Surrogate-model predictions

wurtzite GaN, Ba_Ga-Ca_Ga pair; ML-HSE06 (remark: shallow levels aren't counted); transition level above valence band (0/-1) 1.06 eV
4H-SiC in P63mc, Ag_Si substitution paired with substitutional phosphorus on the carbon sublattice; ML-HSE06 (remark: shallow levels aren't counted); ε(-1/-2) referenced to the valence band edge 2 eV
HfO2 in Pca21, one Fe atom in an interstitial position next to interstitial Cu; ML-HSE06 (remark: shallow levels aren't counted); transition level above valence band (-1/-3) 5.49 eV
alpha-quartz SiO2 in P3221, vacancy on the O sublattice adjacent to an interstitial F atom; estimated HSE06 (remark: shallow levels aren't counted); energy of the +1/-1 transition above the valence band top 4.61 eV
wurtzite AlN, As-on-N substitution immediately neighbouring Cr at an interstitial site; ML-estimated HSE06 (remark: shallow levels aren't counted); transition level above valence band (+3/+2) 0.7 eV
beta-Si3N4, substitutional Ag on the Si sublattice paired with a Ge atom occupying a Si site; ML-predicted HSE06 (remark: shallow levels aren't counted); -2/-3 charge-state transition energy above the VBM 3 eV
Hf0.5Zr0.5O2 in hafnia's polar orthorhombic form, with Hf and Zr in alternate (001) planes, C in place of one Zr atom next to a Cd_Hf substitution; ML-HSE06 (remark: shallow levels aren't counted); (0/-1) level measured from the valence band maximum 1.29 eV
diamond cubic Si, interstitial Cu and C at an interstitial site side by side; ML-predicted HSE06 (remark: shallow levels aren't counted); +1/0 level relative to the VBM 0.45 eV